Estimated by a model fitted to DFT

- polar orthorhombic HfO2 (space group Pca21), Sn at a site normally held by Hf paired with substitutional Nb on the Hf site at nearest-neighbour distance: estimated HSE06 pair binding energy at total charge +1 0.15 eV
- α-GaN, nearest-neighbor pair of interstitial N and a F_i interstitial: ML-predicted HSE06 binding energy evaluated at the valence band's top 1.34 eV